Machine-learning estimates, not calculations

Compound; Functional; Remark; Work of separation W_sep [J m-2]
La₂BiO₂ (101) deposited on BaAgSb (10-12); ML-r2SCAN+rVV10; this method failed a lab check: work of separation; 0.95
Pd (111) deposited on hexagonal NbN (10-11); ML-r2SCAN+rVV10; -; 4.46
Fe₃Al₂Si₄ (001) deposited on HfB₂ (11-20); ML-r2SCAN+rVV10; -; 4.31
Mo₃Ga (110) deposited on SrHg (111); ML-r2SCAN+rVV10; -; 2.43
Cr₂AlC (0001) deposited on AuSn (10-11); ML-r2SCAN+rVV10; -; 3.1
NiSb₂ (010) deposited on CoSn₂ (100); ML-r2SCAN+rVV10; -; 1.22
LaMg (110) deposited on tetragonal MoO₂ (100); ML-r2SCAN+rVV10; -; 2.71
TiN (100) deposited on CsICl₂ (10-11); ML-r2SCAN+rVV10; this method failed a lab check: work of separation; 1.47
Sr₃SnO (100) deposited on HfO₂ (001) [Pbca]; ML-r2SCAN+rVV10; this method failed a lab check: work of separation; 1.88
Co₂FeAl (110) deposited on TaRu (111); ML-r2SCAN+rVV10; -; 4.41
ThN (100) deposited on Li₃NbO₄ (100); ML-r2SCAN+rVV10; this method failed a lab check: work of separation; 1.32
Fm-3m CrN(100) on P4/nmm AgLaOS(001); ML-r2SCAN+rVV10; -; 1.34
NbP (001) deposited on CdSnP₂ (100); ML-r2SCAN+rVV10; this method failed a lab check: work of separation; 2.62
LaCuO₃ (11-20) deposited on YbSi₂ (10-11); ML-r2SCAN+rVV10; -; 3.84
MnIr (112) deposited on ScSi (001); ML-r2SCAN+rVV10; -; 3.78
Fd-3m LuIr2(111) on Pm-3m ErMg(100); ML-r2SCAN+rVV10; -; 4.09
Ca (111)/YF₃ (001) interface; ML-r2SCAN+rVV10; this method failed a lab check: a work of adhesion's change between two substrates; 1
Tl(0001) on Sc-ended ScB2(11−21) (aluminium diboride structure); ML-r2SCAN+rVV10; this method has passed no lab check, and failed one on pairs that react; 1.3
Ru (0001) deposited on cubic ZrO₂ (111); ML-r2SCAN+rVV10; this method failed a lab check: work of separation; 1.53
Sr (001)/MoSi-terminated Mo₃Si (001) interface; ML-r2SCAN+rVV10; this method has passed no lab check, and failed one on pairs that react; 1.92
Pnma BaSi2O5(100) on P-3m1 Pr2O2S(0001); ML-r2SCAN+rVV10; -; 0.46
Pnma Ir2Si(010) on Fm-3m LuS(100); ML-r2SCAN+rVV10; -; 3.09
Ta₂B (001) deposited on Mg₃NF₃ (100); ML-r2SCAN+rVV10; this method failed a lab check: work of separation; 1.75
WN (10-10) deposited on NaLuS₂ (0001); ML-r2SCAN+rVV10; this method failed a lab check: work of separation; 0.51
Cu (111)/Si₂N₂O (010) interface; ML-r2SCAN+rVV10; this method failed its lab check; 1.77
VN (100) deposited on HfN (100); ML-r2SCAN+rVV10; -; 2.04
Pm-3n Nb3Ge(111) on Pnma TiB(101); ML-r2SCAN+rVV10; -; 4.68
Rh(001) on NbSi2(0001) (C40 structure); ML-r2SCAN+rVV10; this method has passed no lab check, and failed one on pairs that react; 5.28
Mg₄Ta₂O₉ (0001) deposited on BeO (10-10); ML-r2SCAN+rVV10; -; 1.49
Mo (100) deposited on LaCu₂ (10-11); ML-r2SCAN+rVV10; -; 3.1
TiAl (001) deposited on AlInAs₂ (100) [zincblende (110)]; ML-r2SCAN+rVV10; this method failed a lab check: work of separation; 2.99
I4/mmm NbGa3(101) on Fm-3m K2Pt(111); ML-r2SCAN+rVV10; this method failed a lab check: work of separation; 1.52